Estimates from a network trained on simulations for materials that may not exist (not simulated directly)

With ML-r²SCAN, we obtain for Va$_{B}^{×}$ in V$_{5}$Si$_{3}$B (P6$_{3}$/mcm, hexagonal) (B-rich) a net moment change of 0.00 μB.

With ML-r²SCAN+rVV10, we obtain for SrGeS$_{2}$ (Pmn2$_{1}$, orthorhombic) a density of states effective mass of holes of 1.30 m0.

Calculations on Mg$_{4}$PoSe$_{3}$ (P$\bar{3}$m1, trigonal) with ML-r²SCAN shifted to the HSE06 gap yield a direct optical absorption onset E$_{onset}$ at 1 μm⁻¹ of 2.39 eV.

With ML-r²SCAN, we obtain for TaHf$_{3}$P$_{2}$N$_{9}$ (Pc, monoclinic) (at 300 K) a heat-carrier mean free path (median) of 45 nm.